ML estimates for materials that may not exist (not calculations).

ML-r2SCANh, of the electrons alone, at long wavelengths run on Mg1 P4 Si2 Zn1 [No. 82] finished: birefringence = 0.022
ML-HSE06, of the electrons alone, at long wavelengths run on Ca2 O8 Ti3 [No. 166] finished: birefringence = 0.360
ML-r2SCAN and r2SCAN+rVV10 run on francium oxide [No. 166] finished: birefringence = 0.050
ML-HSE06 hybrid DFT run on Li8 Te6 Zn1 [No. 185] finished: birefringence = 0.084
ML-HSE06 hybrid DFT run on Cl2 Ni7 O18 Se6 [No. 148] finished: birefringence = 0.039
ML-r2SCANh, of the electrons alone, at long wavelengths run on Mg2ZrGeN4 [Pmn21] finished: birefringence = 0.151
ML-r2SCAN+rVV10 and HSE06 run on C10H8O2 [No. 4] finished: birefringence = 0.344
ML-r2SCAN, of the electrons alone, at long wavelengths run on Li2SrGeO4 [I-42m] finished: birefringence = 0.017
ML-r2SCAN meta-GGA run on Ba1 F10 Sr1 Y2 [No. 82] finished: birefringence = 0.010
ML-HSE06 hybrid DFT run on Au3 O6 Tm1 [No. 12] finished: birefringence = 0.573
ML-HSEsol, of the electrons alone, at long wavelengths run on Cd1 Ge1 N7 P3 [No. 4] finished: birefringence = 0.059
ML-r2SCAN+U and HSE06 run on Mo1 Ni1 O6 Ru1 [No. 102] finished: birefringence = 0.111
ML-HSE06 hybrid DFT run on B1 Ga3 N4 [No. 8] finished: birefringence = 0.042
ML-HSEsol, of the electrons alone, at long wavelengths run on Au1 Ca2 F4 [No. 62] finished: birefringence = 0.290
ML-HSE06 hybrid DFT run on Mg3PN [P4/mbm] finished: birefringence = 0.012
ML-r2SCAN meta-GGA run on K2 O6 Te1 Zr1 [No. 225] finished: birefringence = 0.002